Machine-learning estimates, not calculations

| crystal | symmetry | system | method | result |
|---|---|---|---|---|
| 4H-carborundum | P6_3mc, no. 186 | Li interstitial next to Zn substituting for Si (Li_{i}–Zn_{Si}) | ML-DFT-HSE06 | E_b for Fermi energy at mid-gap (positive = bound) 1.65 eV |
| anatase (titanium(IV) oxide) | - | Ga substituting for Ti next to As substituting for Ti (Ga_{Ti}–As_{Ti}) | estimated DFT-HSE06 | E_b for As_{Ti} (q = -1) + Ga_{Ti} (q = -1) ⇌ (As_{Ti}-Ga_{Ti}) (q = -2) (positive = bound) 0.08 eV |